Surrogate-model predictions

Crystal, Symmetry, System, Theory, Remark, Thermodynamic charge transition level (+2/+1) from the valence band [eV]
wurtzite GaN, P63mc, nearest-neighbour pair of substitutional Ge on the Ga site and one Ti atom in place of a host Ga atom, surrogate HSE06, shallow levels aren't counted, 2.37